{"formula": "SrPtCu2", "sg": "No. 160", "xc": "ML-r2SCAN", "formation energy per atom [eV/atom]": -0.39}
{"formula": "RbCuHfSe3", "sg": "No. 63", "xc": "ML-HSE06", "formation energy per atom [eV/atom]": -1.30}